Compound & Space group & Case & Method & Remark & (+1/0) level relative to the valence band maximum [eV] \\
\hline
cadmium selenide & P6_3mc & substitutional Gd impurity at the Cd site & ML-HSE & further charges may be stable; 4f levels left out & 1.58 \\